Estimates for ideal, clean interfaces

P-62m Pt2Ge(11-21)/P-3m1 Ag2F(01-11) interface | estimated r2SCAN+rVV10 | work of separation: 1.68 J/m²
Fm-3m PmPo(100) on Fm-3m Al(100) | estimated r2SCAN+rVV10 | work of separation: 1.24 J/m²
F-43m BAs(110)/P2/c ScNbO4(010) interface | estimated r2SCAN+rVV10 | work of separation: 0.46 J/m²
Pm-3m CoAl(110)/Aea2 Si2CN4(100) interface | estimated r2SCAN+rVV10 (remark: this method failed a lab check: work of separation) | work of separation: 1.6 J/m²
Pnma Ca2Ge(001) on P41212 TeO2(100) | estimated r2SCAN+rVV10 | work of separation: 2.62 J/m²
P4/mmm CuAu(101) on I4/mcm Co2B(110) | estimated r2SCAN+rVV10 | work of separation: 3.44 J/m²
Pm-3m ScAl3(100)/I-42d MgSiAs2(001) interface | estimated r2SCAN+rVV10 (remark: this method failed a lab check: work of separation) | work of separation: 1.81 J/m²
I4_1md NbP(001)/I4/mcm Hf2Si(101) interface | estimated r2SCAN+rVV10 | work of separation: 4.32 J/m²
P6_3/mmc NbSe2(0001)/P-3m1 Sc2C(0001) interface | estimated r2SCAN+rVV10 | work of separation: 3.97 J/m²
R-3 BiI3(0001) on Fm-3m K2O(111) | estimated r2SCAN+rVV10 | work of separation: 0.36 J/m²
Pm-3m TaIr3(111)/P2_1/c Pd7Se2(100) interface | estimated r2SCAN+rVV10 | work of separation: 3.68 J/m²
Fddd Ag2SO4(001) on Cm ScAl3N4(010) [wurtzite (11-20)] | estimated r2SCAN+rVV10 | work of separation: 1.59 J/m²
P-3m1 Sb2Te(0001)/Pm-3m HoRh(111) interface | estimated r2SCAN+rVV10 | work of separation: 2.24 J/m²
Cmcm ScSi(010)/P4/mbm V3B2(201) interface | estimated r2SCAN+rVV10 | work of separation: 3.06 J/m²
Pm-3m SrHg(110)/Fm-3m Ag(100) interface | estimated r2SCAN+rVV10 | work of separation: 1.7 J/m²
Im-3m W(110)/P4_2/mnm MgH2(100) interface | estimated r2SCAN+rVV10 (remark: this method failed a lab check: work of separation) | work of separation: 2.42 J/m²
Fd-3m PrPt2(110)/Pnma PrScO3(100) interface | estimated r2SCAN+rVV10 (remark: this method failed a lab check: work of separation) | work of separation: 1.76 J/m²
I4_1/amd YSi2(001)/P4/nmm ThOSe(001) interface | estimated r2SCAN+rVV10 (remark: this method failed a lab check: work of separation) | work of separation: 0.83 J/m²
I4/mmm NbPd3(112)/R-3c IrF3(01-12) interface | estimated r2SCAN+rVV10 (remark: this method failed a lab check: work of separation) | work of separation: 2.28 J/m²
Pm-3m HoMg(100)/Pnma PdSi(101) interface | estimated r2SCAN+rVV10 | work of separation: 3.05 J/m²
R-3m Sb(0001) on Fm-3m ThGe(100) | estimated r2SCAN+rVV10 | work of separation: 0.8 J/m²
P2_1/m HfTe3(001)/Pnma YCuS2(100) interface | estimated r2SCAN+rVV10 (remark: this method failed a lab check: work of separation) | work of separation: 0.28 J/m²
I4_1/a CaWO4(001)/R-3m RbNdO2(10-14) interface | estimated r2SCAN+rVV10 | work of separation: 0.87 J/m²
P43212 Y2Ge2O7(001) on I4/mmm SrO2(001) | estimated r2SCAN+rVV10 | work of separation: 0.77 J/m²
Fm-3m LaMg3(111) on Fm-3m Rh2P(100) | estimated r2SCAN+rVV10 | work of separation: 3.79 J/m²
P6_3/mmc Cr2AlC(0001)/P-3m1 MgBe2N2(0001) interface | estimated r2SCAN+rVV10 (remark: this method failed a lab check: work of separation) | work of separation: 3.88 J/m²
P4/nmm InBi(001)/F-43m TmNiSb(110) interface | estimated r2SCAN+rVV10 (remark: this method failed a lab check: work of separation) | work of separation: 1.1 J/m²
Fm-3m InTe(111)/Fm-3m Ni(111) interface | estimated r2SCAN+rVV10 | work of separation: 1.92 J/m²
Fm-3m Au(110)/P4_2/mnm MoO2(100) interface | estimated r2SCAN+rVV10 | work of separation: 0.74 J/m²
P4/mmm Ba2Nb5O9(001)/Pm-3m ScPd3(100) interface | estimated r2SCAN+rVV10 | work of separation: 2 J/m²
I4/mmm TiGa3(112)/P2_12_12 Pd7Se4(100) interface | estimated r2SCAN+rVV10 | work of separation: 2.7 J/m²
Pnma GdGaO3(001) on Pm-3m LaAlO3(110) | estimated r2SCAN+rVV10 | work of separation: 3.42 J/m²